Please note that all values here are machine-learned estimates of the indicated method's results, not actual calculations or measurements. Some random noise has been added.

The ML-r2SCAN+rVV10 result for the separation energy per unit area (after relaxation, impurity kept on the side that minimizes the energy) of the Cr(110)/NaF(001) (rock salt structure) interface after the addition of 9.6 atoms of C per square nanometre (remark: this method failed a lab check: a work of adhesion's change between two substrates) is 0.3 J/m2.
Using ML-r2SCAN+rVV10, we find that the work of separation for the Ag(111)/HfO2(111) (baddeleyite structure) interface with 0.71 ML of Cl (remark: this method failed a lab check: a work of adhesion's change between two substrates) is about 0.6 J/m².
In this work, the relaxed adhesion energy (work per area to split the interface, minimized over which surface keeps the impurity) for the interface between CuAu(101) and Hf-ended HfB2(0001) (aluminium diboride structure) containing 5.2e14 atoms/cm² of Cr (remark: this method has passed no lab check, and failed one on pairs that react) at the ML-r2SCAN+rVV10 level is 3.3 J/m².
The relaxed work of adhesion that ML-r2SCAN assigns to a layer of Al(111) on a substrate of calcium hexaboride-type LaB6(111) with F at 0.54 monolayer coverage sandwiched between them (remark: not checked against measurements) is 0.7 J/m2.
For reference, the ML-r2SCAN relaxed adhesion energy (work per area to split the interface, minimized over which surface keeps the impurity) for Cr(110) on TiSi-ended Mn5Si3-type Ti5Si3(10-11) with O at 9.0 atoms per nm² trapped beneath the film (remark: not checked against measurements) is 2.6 J/m².
